A fitted model's guesses for real and hypothetical materials:

In0.9375Al0.0625As/Al0.375Ga0.625Sb on InP(001) by ML-HSE06 + SOC (remark: this method failed a lab check) => E_c(second layer) - E_c(first layer) 1.0 eV
Si₀.₀₆₂₅Ge₀.₉₃₇₅/Si₀.₂₅Ge₀.₇₅ heterojunction, (001) orientation, at the in-plane lattice constant of Si₀.₇₅Ge₀.₂₅ by ML-HSE06 + SOC (remark: this method failed a lab check) => E_c(second layer) - E_c(first layer) -0.1 eV
GaSb/In₀.₁₂₅Al₀.₈₇₅As₀.₂₅Sb₀.₇₅ heterojunction, (110) orientation, at the in-plane lattice constant of GaSb by ML-HSE06 + SOC (remark: this method failed a lab check) => E_c(second layer) - E_c(first layer) 0.4 eV
Si₀.₇₁₈₇₅Ge₀.₂₈₁₂₅/Si₀.₈₁₂₅Ge₀.₁₈₇₅ heterojunction, (110) orientation, at the in-plane lattice constant of Hg₀.₃₁₂₅Zn₀.₆₈₇₅S₀.₉₃₇₅Se₀.₀₆₂₅ by ML-HSE06 + SOC (remark: this method failed a lab check) => E_c(second layer) - E_c(first layer) 0.0 eV
Al₀.₄₃₇₅Ga₀.₅₆₂₅As/AlP₀.₈₇₅Sb₀.₁₂₅ heterojunction, (001) orientation, at the in-plane lattice constant of GaAs by ML-HSE06 + SOC (remark: this method failed a lab check) => E_c(second layer) - E_c(first layer) -0.6 eV
Si₀.₁₂₅Ge₀.₈₇₅/In₀.₈₁₂₅Al₀.₁₈₇₅As₀.₂₅P₀.₇₅ heterojunction, (001) orientation, at the in-plane lattice constant of Si₀.₉₀₆₂₅Sn₀.₀₉₃₇₅ by ML-HSE06 + SOC (remark: this method failed a lab check) => E_c(second layer) - E_c(first layer) -0.1 eV
In0.4375Al0.5625As/In0.625Al0.3125Ga0.0625As on InP(110) by ML-HSE06 + SOC (remark: this method failed a lab check) => E_c(second layer) - E_c(first layer) -0.3 eV
In₀.₃₁₂₅Al₀.₆₈₇₅As₀.₁₈₇₅P₀.₈₁₂₅/AlP heterojunction, (001) orientation, at the in-plane lattice constant of AlAs by ML-HSE06 + SOC (remark: this method failed a lab check) => E_c(second layer) - E_c(first layer) -0.3 eV
In₀.₂₅Ga₀.₇₅As₀.₃₁₂₅Sb₀.₆₈₇₅/In₀.₄₃₇₅Al₀.₁₈₇₅Ga₀.₃₇₅As heterojunction, (110) orientation, at the in-plane lattice constant of InP by ML-HSE06 + SOC (remark: this method failed a lab check) => E_c(second layer) - E_c(first layer) -0.3 eV
In₀.₄₃₇₅Al₀.₁₈₇₅Ga₀.₃₇₅P/Si₀.₉₃₇₅Ge₀.₀₆₂₅ heterojunction, (001) orientation, at the in-plane lattice constant of Si₀.₅Ge₀.₅ by ML-HSE06 + SOC (remark: this method failed a lab check) => E_c(second layer) - E_c(first layer) -0.7 eV
Al₀.₇₅Ga₀.₂₅As/Al₀.₀₆₂₅Ga₀.₉₃₇₅As heterojunction, (001) orientation, at the in-plane lattice constant of GaAs by ML-HSE06 + SOC (remark: this method failed a lab check) => E_c(second layer) - E_c(first layer) -0.2 eV
GaAs/Al₀.₆₂₅Ga₀.₃₇₅Sb heterojunction, (001) orientation, at the in-plane lattice constant of In₀.₃₇₅Al₀.₆₂₅As by ML-HSE06 + SOC (remark: this method failed a lab check) => E_c(second layer) - E_c(first layer) 0.5 eV